# A fitted model's guesses for known or invented materials (not simulated directly)

ML-DD-RSH-CAM gives the Va(Ta) defect in Ag4TaV3O12 in R3 (remark: further charges may be stable) a (0/1-) charge transition level below the CBM of 2.40 eV.
ML-r²SCAN predicts that KTaO2 in P6_3/mmc has a mass density of 8.35 g/cm3.
ML-HSE predicts that CoFe2O7 in P21 has a high-frequency polarizability α∞ of 17.8 Å³ per formula unit.
ML-r²SCAN gives MgSn(SO4)3 in R3c a wavenumber ν̃ of the most intense IR line of 1062 1/cm.
ML-r²SCAN predicts that Ti3PdAl2C in Fd-3m has an imaginary part of the interband dielectric function at 1.5 eV of 25.0.
ML-r²SCAN gives Y3ScIr4Pd8 in P2_1/m a L* value of 79.3.
ML-r²SCAN gives Ca2PtMg3 in P63/mmc (remark: probably metallic, and in good metals electrons carry most of the heat) an amorphous limit of the lattice thermal conductivity of 0.614 W/m·K.
ML-r²SCAN+U shifted to the HSE06 gap gives CrSb(PO4)2 in P21/m an optical anisotropy Δn in the long-wavelength limit of 0.085.